Estimates, from a fitted model

For each compound: ML-estimated E_g [eV]; ML-estimated bulk modulus B [GPa]; ML-estimated formation enthalpy [eV/atom]; ML-estimated thermal conductivity [W/(m K)]; ML-estimated static dielectric constant
Ge2H6O | 5.7 8.6 -0.22 3.86 4.91
Rb0.37Cs0.63PbI3 | 1.9 11.6 -1.05 0.238 16.5
SrTi₀.₅₈Zr₀.₄₂O₃ (Pm3̄m) | 3.3 156 -3.54 6.5 125
Pb₀.₄Ca₀.₂₄Ba₀.₀₆Sr₀.₃MoO₄ | 3.5 71 -2.30 1.77 14.3
Na₂KAs | 1.0 24.0 -0.53 1.48 14.5
Cs2Dy2Lu2Cd3S10 | 2.9 41.3 -1.74 0.97 12.3
Y₃Ga₀.₇₅Er₀.₂₅S₆ (Cmc2₁) | 2.8 76 -2.09 1.56 13.3
NbCd0.08Fe0.92Bi (F-43m) | 0.29 128 -0.03 4.89 43.2